Learned estimates of DFT results for real and hypothetical materials (not first-principles results)

When bilayer RuOCl2 is calculated with ML-r²SCAN+rVV10 (remark: this method failed a lab check), the work of separation is 0.27 J/m².

When 2L-VPS3 is calculated with ML-r²SCAN+rVV10 (remark: this method failed a lab check), the work of separation is 0.26 J/m².

We ran ML-r²SCAN+rVV10 on bilayer TiCl2 (remark: this method failed a lab check) and found that its work of separation is 0.20 J/m².

We ran ML-r²SCAN+rVV10 on 2L-AgHfP2S6 (remark: this method failed a lab check) and found that its work of separation is 0.25 J/m².

When bilayer ScTlGa2Se6 is calculated with ML-r²SCAN+rVV10 (remark: this method failed a lab check), the work of separation is 0.28 J/m².

When bilayer MoCdTeO6 is calculated with ML-r²SCAN+rVV10 (remark: this method failed a lab check), the work of separation is 0.55 J/m².

We ran ML-r²SCAN+rVV10 on 2L-Ni2AsGe2 (remark: this method failed a lab check) and found that its work of separation is 0.46 J/m².

We ran ML-r²SCAN+rVV10 on 2L-LaSe3 (remark: this method failed a lab check) and found that its work of separation is 0.34 J/m².

When BL MgIn2Se4 (SG #160) is calculated with ML-r²SCAN+rVV10 (remark: this method failed a lab check), the work of separation is 0.26 J/m².

We ran ML-r²SCAN+rVV10 on 2L-CuC2Se2O6F6 (remark: this method failed a lab check) and found that its work of separation is 0.20 J/m².

When bilayer Zn2Bi2Se5 is calculated with ML-r²SCAN+rVV10 (remark: this method failed a lab check), the work of separation is 0.34 J/m².

When bilayer CuC2S2O6F6 is calculated with ML-r²SCAN+rVV10 (remark: this method failed a lab check), the work of separation is 0.16 J/m².

We ran ML-r²SCAN+rVV10 on bilayer NbMoS4 (remark: this method failed a lab check) and found that its work of separation is 0.38 J/m².

When bilayer SPTe3 is calculated with ML-r²SCAN+rVV10 (remark: this method failed a lab check), the work of separation is 0.31 J/m².

We ran ML-r²SCAN+rVV10 on 2L-CaSi2N2H10 (remark: this method failed a lab check) and found that its work of separation is 0.29 J/m².

When 2L-PdSeS is calculated with ML-r²SCAN+rVV10 (remark: this method failed a lab check), the work of separation is 0.41 J/m².

We ran ML-r²SCAN+rVV10 on bilayer CrSbTe3 (remark: this method failed a lab check) and found that its work of separation is 0.32 J/m².

We ran ML-r²SCAN+rVV10 on 2L-Ca2CuO2I2 (remark: this method failed a lab check) and found that its work of separation is 0.25 J/m².

When 2L-WCu2Se4 is calculated with ML-r²SCAN+rVV10 (remark: this method failed a lab check), the work of separation is 0.31 J/m².

When bilayer Ca2OCl2 is calculated with ML-r²SCAN+rVV10 (remark: this method failed a lab check), the work of separation is 0.27 J/m².

We ran ML-r²SCAN+rVV10 on bilayer Ni3Ge2O5(OH)4 (group 185) (remark: this method failed a lab check) and found that its work of separation is 0.48 J/m².

We ran ML-r²SCAN+rVV10 on 2L-Sb4Te3Se3 (remark: this method failed a lab check) and found that its work of separation is 0.31 J/m².

When 2L-WCu2S4 is calculated with ML-r²SCAN+rVV10 (remark: this method failed a lab check), the work of separation is 0.28 J/m².

When bilayer SrCl2O4 is calculated with ML-r²SCAN+rVV10 (remark: this method failed a lab check), the work of separation is 0.32 J/m².